Calculated results with some random noise added

With approximate HSE06, we obtain for a V_Si vacancy beside an Al_Si substitution in 4H-SiC (P63mc) (remark: Al_Si–v_Si(-4) may not be converged; Al_Si–v_Si can rearrange into a lower defect; v_Si can rearrange into a lower defect) a binding energy (positive if they attract) (Al_Si(-1) + v_Si(-3) → Al_Si–v_Si(-4)) of -0.99 eV. Calculations on one Y atom in place of a host Zr atom immediately neighbouring one Ti atom in place of a host Zr atom in monoclinic ZrO2 (P21/c) with approximate HSE06 yield a binding energy associated with Ti_Zr(0) + Y_Zr(-1) → Ti_Zr–Y_Zr(-1) of 0.6 eV. With approximate HSE06, we obtain for a nearest-neighbor pair of a missing Si atom and an O_N substitution in beta-Si3N4 (P63/m) (remark: the host may rearrange around O_N–v_Si(0); O_N–v_Si can rearrange into a lower defect; v_Si can rearrange into a lower defect) a defect-pair binding energy for O_N(+1) + v_Si(-1) → O_N–v_Si(0) of 2.95 eV. With approximate HSE06, we obtain for Mg on Hf's site next to a vacancy of O in polar orthorhombic HfO2 an energy gain upon Mg_Hf(-2) + v_O(+2) → Mg_Hf–v_O(0) of 2.05 eV. With approximate HSE06, we obtain for Be on Ga's site next to Mg on Ga's site in beta-Ga2O3 (C2/m) a binding energy, neutral complex from neutral partners of 1.34 eV. With approximate HSE06, we obtain for the nearest-neighbour pair of the Ga vacancy and the H_i defect in wurtzite GaN (P63mc) a binding energy of the +1 complex of 2.61 eV. Calculations on a H atom at an interstitial site beside In at a Ge site in diamond-cubic Ge (Fd-3m) with approximate HSE06 yield a neutral complex dissociation energy of 1.58 eV. Calculations on the N-on-O substitution directly beside the Hf-on-Al substitution in rhombohedral LaAlO3 (R-3c) with approximate HSE06 yield a binding energy for Hf_Al(+1) + N_O(-1) → Hf_Al–N_O(0) of 0 eV. Calculations on a vacancy of Ca next to a vacancy of Ca in CaF2 (Fm-3m) with approximate HSE06 (remark: v_Ca–v_Ca(-4) may not be converged) yield a binding energy (positive if they attract) (v_Ca(-2) + v_Ca(-2) → v_Ca–v_Ca(-4)) of -2.4 eV. Calculations on a Ta atom occupying a Sn site next to a vacant Sn site in rutile SnO2 with approximate HSE06 (remark: Ta_Sn–v_Sn(+2) can rearrange into a lower defect; the host may rearrange around Ta_Sn–v_Sn(+2); a lower state of Ta_Sn–v_Sn(+2) may be missing; Ta_Sn–v_Sn can rearrange into a lower defect; v_Sn(0) can rearrange into a lower defect; the host may rearrange around v_Sn(0); v_Sn can rearrange into a lower defect) yield a binding energy for E_F pinned at the valence band's top of 2.87 eV. Calculations on an extra, interstitial H atom paired with a H atom at an interstitial site in orthorhombic Si2N2O with approximate HSE06 yield a pair binding energy for a Fermi level at mid-gap of 2.52 eV. Calculations on a nearest-neighbor pair of a H atom at an interstitial site and a Ga atom occupying a Zn site in wurtzite ZnO with approximate HSE06 yield a binding energy (positive if they attract) (Ga_Zn(+1) + H_i(+1) → Ga_Zn–H_i(+2)) of -0.43 eV. With approximate HSE06, we obtain for interstitial H next to interstitial H in zinc-blende InP (F-43m) a binding energy (positive if they attract) (H_i(-1) + H_i(+1) → H_i–H_i(0)) of 2.05 eV. With approximate HSE06, we obtain for a Se atom occupying an As site next to substitutional Sn on the Ga sublattice in zinc-blende GaAs a stabilization energy of the pair in Se_As(+1) + Sn_Ga(+1) + 2 e⁻ → Se_As–Sn_Ga(0) of 0.23 eV. With approximate HSE06, we obtain for the nearest-neighbour pair of the Sn_In substitutional defect and Mg occupying one Zn site in InGaZnO4 (P2/m) (an ordered alloy) a stabilization energy of the pair in Mg_Zn(0) + Sn_In(+1) → Mg_Zn–Sn_In(+1) of 0.1 eV. Calculations on a N atom occupying a Se site paired with a N atom occupying a Se site in bulk 2H-WSe2 with approximate HSE06 yield a binding energy in the neutral charge state of 0.33 eV. With approximate HSE06, we obtain for S in place of one Si atom next to an extra, interstitial O atom in Si-I a fixed-charge binding energy for S_Si(+2) + O_i(0) → S_Si–O_i(+2) of 0.47 eV. Calculations on a complex of P on the Si sublattice and the Sn-on-Ge substitution at nearest-neighbour separation in zinc-blende SiGe (an ordered alloy) with approximate HSE06 (remark: P_Si–Sn_Ge(+1) can rearrange into a lower defect; P_Si(+1) can rearrange into a lower defect; Sn_Ge(0) can rearrange into a lower defect) yield a binding energy (positive if they attract) (between neutral defects) of 0.13 eV. Calculations on a nearest-neighbor pair of magnesium substituting for aluminum and chlorine replacing an oxygen atom in sapphire (Al2O3) with approximate HSE06 yield an energy released by the reaction Cl_O(+1) + Mg_Al(-1) → Cl_O–Mg_Al(0) of 0.73 eV. Calculations on the 1NN complex of one Zn atom in place of a host Ga atom with the Zn_Ga substitutional defect in In0.5Ga0.5As, with In and Ga in alternate (001) planes (the real alloy is mostly random) with approximate HSE06 yield a binding energy for E_F pinned at the conduction band's bottom of -0.39 eV. With approximate HSE06, we obtain for the 1NN complex of the B_Si substitutional defect with B on the Si sublattice in low quartz (SiO2) (remark: the host may rearrange around B_Si–B_Si(0)) a reaction energy gain for B_Si(0) + B_Si(0) → B_Si–B_Si(0) of 1.85 eV. With approximate HSE06, we obtain for O on N's site next to Ti on Al's site in wurtzite AlN (P63mc) an equilibrium binding energy at the conduction band's bottom of 0.58 eV. Calculations on the 1NN complex of the Ta_Hf substitutional defect with one Sc atom in place of a host Hf atom in HfZrO4 (Pc) (an ordered alloy) with approximate HSE06 yield a binding energy (positive if they attract) (between neutral defects) of 4.32 eV. Calculations on Si occupying one As site and a single B vacancy side by side in zinc-blende BAs with approximate HSE06 yield a binding energy (positive if they attract) (Si_As(-1) + v_B(0) + h⁺ → Si_As–v_B(0)) of 0.94 eV.